Rough figures, taken from calculations and perturbed at random

## diamond cubic Si, Au on Si's site next to C on Si's site
approximate HSE06 results
pair binding energy for a Fermi level at mid-gap: 0.42 eV

## zinc-blende InP [F-43m], Cd substituting for In paired with a Mg atom occupying an In site
approximate HSE06 results
transition level for -1/-2 relative to the VBM: 0.48 eV

## zinc-blende ZnS, vacant sulfur site beside an Al_Zn substitution
approximate HSE06 results
binding energy at E_F = the conduction band's bottom: 0.74 eV

## Al2O3, Cr_int in charge state 0, θ-phase, unpaired electrons: 4
approximate r2SCAN results
migration barrier (along [0 1 0]): 0.21 eV

## beta-Si3N4, Ti at a Si site next to a V_N vacancy
approximate HSE06 results
depth of the 0/-1 level below the CBM: 3.04 eV

## diamond-cubic Ge [Fd-3m], As on Ge's site next to Ga on Ge's site
approximate HSE06 results
binding energy for As_Ge(+1) + Ga_Ge(-1) → As_Ge–Ga_Ge(0): 0.79 eV

## SrTiO3, Cu atom at an interstitial site in the +2 charge state, tetragonal, unpaired electrons: 1
approximate r2SCAN results
migration barrier (in all three dimensions): 1.84 eV

## bulk 2H-WSe2, V_Se-V_W complex
approximate HSE06 results
E_B (neutral): 2.1 eV

## wurtzite GaN [P63mc], Be_Ga-S_N pair
approximate HSE06 results
binding energy with the Fermi level at the valence band's top: 0.86 eV

## wurtzite AlN, first-neighbour pair formed by the Hf_Al substitutional defect and one C atom in place of a host N atom
approximate HSE06 results
binding energy (positive if they attract) (C_N(0) + Hf_Al(+1) → C_N–Hf_Al(+1)): 0.28 eV

## rock-salt MgO, 1NN complex of B substituting for Mg with one Ga atom in place of a host Mg atom
approximate HSE06 results
remark: B_Mg–Ga_Mg(-2) has rearranged away from the named sites
ε(0/-2) referenced to the valence band edge: 5.88 eV

## α-quartz SiO2, substitutional Ge on the Si sublattice next to a H atom at an interstitial site
approximate HSE06 results
neutral-state association energy: 0.59 eV

## argutite (GeO2), Ga_Ge substitution next to Si on the Ge site
approximate HSE06 results
binding energy of the complex formed via Ga_Ge(0) + Si_Ge(0) → Ga_Ge–Si_Ge(0): 0.11 eV

## ZrSiO4, Ta in interstitial configuration in the +2 charge state, zircon-type, unpaired electrons: 1
approximate r2SCAN results
migration energy (along [0 0 1]): 0.02 eV

## zinc-blende GaP, Si-on-Ga substitution next to the Ga monovacancy
approximate HSE06 results
remark: Si_Ga–v_Ga can rearrange into a lower defect
energy of the +1/0 transition above the valence band top: -0.31 eV

## monoclinic HfO2 [P21/c], C_O-Cu_i pair
approximate HSE06 results
remark: C_O–Cu_i(+7) may not be converged; the host may rearrange around C_O(+6); C_O(+6) may not be converged; a level of C_O–Cu_i may be missing
binding energy when E_F lies at the host's own trapped hole's level: -3.34 eV

## wurtzite ZnO, Cl atom occupying an O site next to a S atom occupying an O site
approximate HSE06 results
binding energy of the pair in charge state +1: -0.2 eV

## monoclinic ZrO2 [P21/c], substitutional La on the Zr sublattice beside substitutional Ge on the Zr sublattice
approximate HSE06 results
remark: the host may rearrange around Ge_Zr–La_Zr(+1)
binding energy (attraction positive) for Ge_Zr(+1) + La_Zr(0) → Ge_Zr–La_Zr(+1): 1.05 eV

## bulk 2H-WS2, Se(S) diffusing via V(S) with charge 0
approximate r2SCAN results
remark: At the highest saddle the closed shell isn't the lowest electronic state; If the spin changes on the way, to 2 unpaired electrons, the barrier in r2SCAN could be as low as 3.18 eV; If the spin changes on the way, to 2 unpaired electrons, the barrier in HSE06 could be as low as 3.23 eV
long-range migration barrier (within the (0 0 1) plane): 3.02 eV

## cubic GaAs, As at a site normally held by Ga and Be at a site normally held by Ga on neighbouring sites
approximate HSE06 results
complex binding energy with E_F at the conduction band's bottom: 0.61 eV

## zircon-type HfSiO4, Ti-on-Hf substitution and the P_Si substitutional defect side by side
approximate HSE06 results
thermodynamic charge transition level (0/-1) from the valence band: 6.08 eV

## bulk hexagonal BN, C_B-V_N pair
approximate HSE06 results
remark: C_B–v_N can rearrange into a lower defect
complex binding energy for total charge -2: 4.39 eV

## Ag [Fm-3m], Pt migration by the vacancy mechanism, fcc, on Ag's site, paired with a vacancy of Ag
approximate r2SCAN results
kinetic barrier to long-range diffusion (in all three dimensions): 1.13 eV

## Au, interstitial H, fcc
approximate r2SCAN results
migration barrier (in all three dimensions): 0.08 eV

## In0.5Ga0.5As, with In and Ga in alternate (001) planes (the real alloy is mostly random), complex of a C_As substitution and substitutional tin on the indium sublattice
approximate HSE06 results
binding energy for E_F pinned at mid-gap: 0.43 eV

## C [Fd-3m], As on C's site next to P on C's site
approximate HSE06 results
remark: As_C–P_C(-2) has rearranged away from the named sites; the host may rearrange around As_C–P_C(-2)
stabilization energy of the pair in As_C(0) + P_C(0) + 2 e⁻ → As_C–P_C(-2): 3.16 eV

## beta-Ga2O3 [C2/m], C on the O site paired with C on the O site
approximate HSE06 results
remark: C_O–C_O(+6) may not be converged; the host may rearrange around C_O–C_O(+6); C_O(+5) may not be converged
binding energy with the Fermi level at the host's own trapped hole's level: -6.44 eV

## Hf0.5Zr0.5O2 in hafnia's polar orthorhombic form, with Hf and Zr in alternate (001) planes, N on O's site next to Ti on Hf's site
approximate HSE06 results
remark: the host may rearrange around N_O–Ti_Hf(+5)
ε(+5/+3) above the valence band maximum: 1.28 eV

## bixbyite In2O3, complex of Sn substituting for In and a V_In vacancy
approximate HSE06 results
binding energy for Sn_In(+1) + v_In(-3) → Sn_In–v_In(-2): 1.4 eV

## rhombohedral LaAlO3, Sr substituting for La beside Hf substituting for Al
approximate HSE06 results
binding energy in the neutral charge state: 5.59 eV

## ZnTe [F-43m], N_i with charge 0, zinc-blende, unpaired electrons: 1
approximate r2SCAN results
remark: The search reached its limit of time before it had tried every likely hop, so a lower path is likelier than usual
activation energy for migration (in all three dimensions): 0.83 eV

## Sc2O3 [Ia-3], interstitial Cu atoms in charge state +1, bixbyite
approximate r2SCAN results
hopping barrier for long-range diffusion (in all three dimensions): 0.19 eV